compound, space group, method, birefringence in the long-wavelength limit
Cs2LiRhCl6, C2/m, ML-r²SCAN shifted to the HSE06 gap, 0.0141
C11H11P5O5, P-1, ML-r²SCAN+rVV10 shifted to the HSE06 gap, 0.149
AgLuO2, R-3m, ML-r²SCAN shifted to the HSE06 gap, 0.079
Ni(BF4)2, C2/c, ML-r²SCAN+U shifted to the HSE06 gap, 0.0146
Ra4Ta2O9, P-3c1, ML-r²SCAN shifted to the HSE06 gap, 0.044
KRb2Zn2F7, P-1, ML-r²SCAN shifted to the HSE06 gap, 0.0026
Rb2BaUS4, P2/m, ML-r²SCAN+rVV10 shifted to the HSE06 gap, 0.147
KMoH2Br8, P-1, ML-r²SCAN+U+rVV10 shifted to the HSE06 gap, 0.33
YHo2V10P5O42, Amm2, ML-r²SCAN shifted to the HSE06 gap, 0.068
K2NaLuP2, Ibam, ML-r²SCAN+rVV10 shifted to the HSE06 gap, 0.138
CaY2F8, Fmm2, ML-r²SCAN shifted to the HSE06 gap, 0.0138
MgCdSe2, P-4m2, ML-r²SCAN+rVV10 shifted to the HSE06 gap, 0.0084
Cs2Sr3PuS6, C2/m, ML-r²SCAN shifted to the HSE06 gap, 0.073
SrCaSn2O6, P4/mmm, ML-r²SCAN shifted to the HSE06 gap, 0.0047
Y2InGa3Ag2O12, R3c, ML-r²SCAN shifted to the HSE06 gap, 0.179
Cs3LiBi2B2O8, P-1, ML-r²SCAN+rVV10 shifted to the HSE06 gap, 0.065
C12H15N3O, P-1, ML-r²SCAN+rVV10 shifted to the HSE06 gap, 0.32
Al2MnNbO6, C2/c, ML-r²SCAN+U shifted to the HSE06 gap, 0.177
AcPaN3, P2_1, ML-r²SCAN shifted to the HSE06 gap, 0.119
C12H11FN4O2, P-1, ML-r²SCAN+rVV10 shifted to the HSE06 gap, 0.54
RbSrUBr6, P-31c, ML-r²SCAN+U+rVV10 shifted to the HSE06 gap, 0.0166
C4H9PbCl2N3O11, P-1, ML-r²SCAN+rVV10 shifted to the HSE06 gap, 0.088
SrSn(BO3)2, R-3, ML-r²SCAN shifted to the HSE06 gap, 0.066
KSrAs, Pnma, ML-r²SCAN+rVV10 shifted to the HSE06 gap, 0.042
ScAlBN3, Pmn2_1, ML-r²SCAN shifted to the HSE06 gap, 0.104
RbMgNpCuH7, P2_1/m, ML-r²SCAN shifted to the HSE06 gap, 0.160
SrTlYBr6, P-31c, ML-r²SCAN+rVV10 shifted to the HSE06 gap, 0.0170
C16H16Br2O14Sn2, C2, ML-r²SCAN+rVV10 shifted to the HSE06 gap, 0.202
K2AgRhCl6, Pm, ML-r²SCAN+rVV10 shifted to the HSE06 gap, 0.040
ZnSbF5, C2/c, ML-r²SCAN shifted to the HSE06 gap with spin–orbit coupling, 0.075
K2PtBr4F2, P1, ML-r²SCAN+rVV10 shifted to the HSE06 gap, 0.218
Hg2CdZnS4, P-42m, ML-r²SCAN+rVV10 shifted to the HSE06 gap, 0.028